V2C on ZnO(0001) by ML-r2SCAN → interfacial energy γ -1.43 J/m^2
HfMo2 on ZnTe(001) by ML-r2SCAN → interfacial energy γ 0.80 J/m^2